Machine-learning estimates, not calculations

the CoSi (111) (P2<sub>1</sub>3)/Hf<sub>2</sub>N<sub>2</sub>S (0001) (P-3m1) interface was studied in ML-estimated r2SCAN+rVV10 (remark: this method failed a lab check: work of separation), where its work of separation equals 2.98 J/m2.
Pnnm CrB4(101) on P21/m HfSe3(001) was studied in ML-estimated r2SCAN+rVV10 (remark: this method failed a lab check: work of separation), where its work of separation equals 0.74 J/m2.
the ScRh<sub>3</sub> (100) (Pm-3m)/Y<sub>2</sub>SiO<sub>5</sub> (11-1) (C2/c) interface was studied in ML-estimated r2SCAN+rVV10 (remark: this method failed a lab check: work of separation), where its work of separation equals 1.44 J/m2.
Within ML-estimated r2SCAN+rVV10, Pm-3m VTc(100) on Pm-3m TmIn3(100) is found to have a work of separation of 3.25 J/m2.
Within ML-estimated r2SCAN+rVV10, the InI (010) (Cmcm)/C (110) (Fd-3m) interface is found to have a work of separation of 0.92 J/m2.
the Pd<sub>3</sub>Sn (111) (Pm-3m)/TiSe<sub>2</sub> (0001) (P-3m1) interface was studied in ML-estimated r2SCAN+rVV10, where its work of separation equals 0.95 J/m2.
F-43m AlSb(100) on Pm-3m CsAu(110) was studied in ML-estimated r2SCAN+rVV10, where its work of separation equals 0.84 J/m2.
Within ML-estimated r2SCAN+rVV10, Im-3m Na(110) on P4/mmm Ba2Nb5O9(001) is found to have a work of separation of 0.99 J/m2.